# Machine-learning estimates

formula  symmetry  case  functional  remark  ionization energy [eV]
alpha-praseodymium metaborate(110)  -  from the bulk band edges  ML-HSE06 hybrid DFT  4f levels left out  8.16
MnSe3Zr(11-20)  R3c, No. 161  from the bulk band edges  ML-r²SCAN+rVV10  -  5.75
RbFeO2 (rubidium ferrite)  P-1, No. 2  (110) surface plane, from the bulk band edges  ML-HSE06 hybrid DFT  -  4.66
BaSr2ZnO6  Cmcm  (010) surface, from the bulk band edges  ML-HSE06 hybrid DFT  -  4.37